Estimated by a model fitted to DFT

Formula	Symmetry	Case	Theory	Migration barrier [eV]
Y3Al5O12	Ia-3d	Co migration by the interstitial mechanism, garnet, charge +2	ML-predicted r2SCAN	0.68
rocksalt tantalum carbide	No. 225	Vac$_{\mathrm{C}}$-mediated Zr$_{\mathrm{C}}$ diffusion	surrogate r2SCAN	4.24